Machine-learning estimates (not calculations).

According to ML-r2SCAN+U, CaFeScO4 (space group Pmc21) has a predicted band gap of 2.5 eV.
According to ML-r2SCAN meta-GGA, Nb2MoOs (space group F-43m) has a predicted band gap of 0.0 eV.
At the ML-r2SCAN meta-GGA level, Ru$_5$NiPt$_4$ (space group Pmmm) shows a predicted band gap of 0.0 eV.
At the ML-r2SCAN meta-GGA level, Hf$_4$Co$_2$Bi$_3$SbIr$_2$ (space group Pm) shows a predicted band gap of 0.3 eV.